Estimates for ideal, clean interfaces

According to estimated r²SCAN+rVV10, Im-3m W(110) on I-4 Zr3Te(110) has a work of separation of 4.59 J/m².
According to estimated r²SCAN+rVV10, Y₂C(0001) grown on YCrO₃(110) (remark: this method failed a lab check: work of separation) has a work of separation of 2.81 J/m².
According to estimated r²SCAN+rVV10, Co₂Al₉(011) grown on TcP₃(100) (remark: this method failed a lab check: work of separation) has a work of separation of 2.5 J/m².
According to estimated r²SCAN+rVV10, Ti₃InN(100) grown on TaN(11-20) (P-62m) has a work of separation of 4.7 J/m².
At the estimated r²SCAN+rVV10 level, Mo₅Si₃(101) grown on Pb(110) shows a work of separation of 2.09 J/m².
According to estimated r²SCAN+rVV10, FePt(101) grown on LaMg₃(100) has a work of separation of 3.03 J/m².
At the estimated r²SCAN+rVV10 level, Pm-3m LaPd3(111) on P-31m SrSb2O6(10-11) (remark: this method failed a lab check: work of separation) shows a work of separation of 1.74 J/m².
According to estimated r²SCAN+rVV10, Mo₂B(001) grown on ZnGa₂Se₄(100) (remark: this method failed a lab check: work of separation) has a work of separation of 2.22 J/m².
According to estimated r²SCAN+rVV10, Fm-3m Cu(100) on P42/mnm ZnF2(100) (remark: this method failed a lab check: work of separation) has a work of separation of 0.57 J/m².
According to estimated r²SCAN+rVV10, ferroelectric orthorhombic ZrO₂(100) grown on CaMg₂As₂(0001) has a work of separation of 1.54 J/m².
According to estimated r²SCAN+rVV10, Cmcm ZrGe2(001) on P63/mcm Hf5Ge3(10-10) has a work of separation of 3.32 J/m².
According to estimated r²SCAN+rVV10, Fm-3m ScSe(100) on C2/m NbTe2(20-1) has a work of separation of 0.77 J/m².
At the estimated r²SCAN+rVV10 level, Ir(111) in contact with ScN(001) (remark: this method failed its lab check) shows a work of separation of 2.17 J/m².
At the estimated r²SCAN+rVV10 level, Pt₂Te₃(0001) grown on Ti₅Se₄(110) shows a work of separation of 0.56 J/m².
At the estimated r²SCAN+rVV10 level, TiAl₃(001) grown on IrAs₃(100) (remark: this method failed a lab check: work of separation) shows a work of separation of 2.48 J/m².
According to estimated r²SCAN+rVV10, Hf(0001) grown on Bi₂Te₃(0001) (remark: this method failed a lab check: work of separation) has a work of separation of 2.22 J/m².
At the estimated r²SCAN+rVV10 level, LaMg(110) grown on ThRh₃(110) shows a work of separation of 4.06 J/m².
At the estimated r²SCAN+rVV10 level, YAlO₃(100) grown on AlF₃(01-12) shows a work of separation of 1.66 J/m².
At the estimated r²SCAN+rVV10 level, HfMo₂(100) grown on Pt(100) shows a work of separation of 6.13 J/m².
According to estimated r²SCAN+rVV10, Co₂MnGe(100) grown on SrO₂(001) (remark: this method failed a lab check: work of separation) has a work of separation of 2.62 J/m².
At the estimated r²SCAN+rVV10 level, CuAu(101) in contact with PbF₂(111) (remark: this method failed a lab check: a work of adhesion's change between two substrates) shows a work of separation of 0.66 J/m².
At the estimated r²SCAN+rVV10 level, Pd(100) grown on Au(110) shows a work of separation of 2.81 J/m².
According to estimated r²SCAN+rVV10, I-42d CuGaTe2(110) on R-3m KPrS2(10-14) has a work of separation of 0.41 J/m².
At the estimated r²SCAN+rVV10 level, ZrN(100) grown on Cs₂PbCl₆(100) (remark: this method failed a lab check: work of separation) shows a work of separation of 0.53 J/m².